Estimates, from a fitted model

compound | ML-estimated fundamental band gap [eV]
NiF1.92Cl0.08: 5.78
Sn3IrS3: 1.00
I2Mg3(PrO3)4: 3.71
NaV2Bi3S10: 1.03
Dy5As2S9Cl3: 2.35
GeS0.7O0.3 [Pnma]: 1.75
Pr3NiInO7: 2.85
TiTl0.5K0.5Se2: 0.55
Zn0.95Cd0.05As2: 1.05
HoN0.95O0.05: 1.87
NaLiS: 4.03
Cd0.53Ni0.47I2: 2.25
Eu0.81Sr0.19S: 1.81
Ca0.9Eu0.1Br2: 4.53
FeMn2Ag3O6: 1.62
AlCO2: 4.77
Li0.3GaAg0.7Te2: 1.35
LiGa0.8In0.2Te2: 1.91
CdHgGeSe4: 1.55
Cs2SnBr0.2F5.8: 6.36
Tl0.7Li0.3AuCl4: 2.15
EuTl2S4Ge: 1.94
Gd0.2N1.8: 4.34
Ta0.36Ge0.64O2: 3.97
Cs0.7Hf0.3S3: 2.50
CsLu7Te11: 1.05
RbSn2AlS6: 2.71
Rb2TiCl4I2: 1.38
RbGaGe3Se8: 2.20
Nd1.9Ce0.1CuO4: 1.77
TiMn7Se16: 1.18
Ho0.89VRh0.11O4: 3.05